Chapter 3 focuses on BiSBr0.85Cl0.15 (Pnma, #62), with an ML-estimated refractive index of 2.96.